Rough figures, taken from calculations and perturbed at random

Si-I, nearest-neighbor pair of interstitial fluorine and arsenic on the silicon site / approximate HSE06 / +2/0 level below the conduction band minimum: 1.3 eV
α-Al2O3, beryllium in place of one aluminum atom / approximate HSE06 / charge transition level (+2/+1) below the conduction band minimum: 7.68 eV
monoclinic ZrO2 [P21/c], C on O's site next to Ti on Zr's site / approximate HSE06 / transition level below conduction band (+2/-2): 2.07 eV
alpha-quartz GeO2 [P3121], Hf_Ge-V_Ge complex / approximate HSE06 (remark: Hf_Ge–v_Ge(-2) can rearrange into a lower defect) / energy of the -1/-2 transition below the conduction band bottom: 1 eV
4H-SiC [P63mc], Mg on Si's site next to vanadium (V, which isn't a vacancy) on Si's site / approximate HSE06 hybrid DFT / (-/2-) CTL below the CBM: 1.23 eV
w-AlN, nearest-neighbour pair of one Be atom in place of a host Al atom and a single Ca atom replacing Al / approximate HSE06 / 0/-1 level below the conduction band minimum: 4.46 eV
BN [F-43m], nearest-neighbour configuration of the Mg_B substitutional defect and Mg occupying one B site / approximate HSE06 / depth of the 0/-1 level below the CBM: 4.4 eV